compound  space group  theory  largest phonon frequency in the Brillouin zone [cm⁻¹]
Sb2Te2O  R3m  ML-r²SCAN+rVV10  440
Nb3TeI7  P3m1  ML-r²SCAN+rVV10  270
ordered Hg0.2Zn0.8Se  R3m  ML-r²SCAN+rVV10  248
KReO4  I4_1/a  ML-r²SCAN  983
AgNiInSe3  Cm  ML-r²SCAN+rVV10  257
PaCu5  F-43m  ML-r²SCAN  263
BaSi2Tm2O8  P1  ML-r²SCAN  1050
LiZnIrF6  P-31c  ML-r²SCAN  586
Ag2CeS3  C2/m  ML-r²SCAN  304
Na2MgSiO4  P2_1/c  ML-r²SCAN  1060
Pd4Se  P-42_1c  ML-r²SCAN  221
Fe(SO3)F  P2_1/c  ML-r²SCAN+U  1149
Sr2Zr7O16  R-3  ML-r²SCAN  770
LaBiO2Te  I4mm  ML-r²SCAN  497
Na2TaO3  Fddd  ML-r²SCAN  709
LaMnNiO4(O2)  P1  ML-r²SCAN+U  779
C6H6Fr2O6  C2/m  ML-r²SCAN+rVV10  3304
AgCa2F5  Cmcm  ML-r²SCAN  490
double perovskite Ca2InSbO6  -  ML-r²SCAN+U  739
In2TeS2  Pmma  ML-r²SCAN+rVV10  362
K(MoO3)F  P2_1/c  ML-r²SCAN+rVV10  1020
ScPaZn2Ni3O11  R3  ML-r²SCAN  697
GaSiAsSe5  R3m  ML-r²SCAN+rVV10  450
FeOF  Imma  ML-r²SCAN+U  774